Estimates, from a fitted model

For each compound: ML-estimated band gap [eV]; ML-estimated highest phonon frequency [cm⁻¹]
Ti0.16V0.84O2 | 0.82, 885
Ni0.9Au0.1S2 (space group Pa-3) | 0.43, 458
Ba0.7Co0.3O2 | 1.35, 836
HgZn2SnSe4 | 1.33, 237
KCeS3 | 2.24, 389
KScSe2 | 2.43, 266
Hf0.994Ti0.006SiO4 | 7.21, 1020
SrBe2Ag4Ge2O9 | 2.54, 900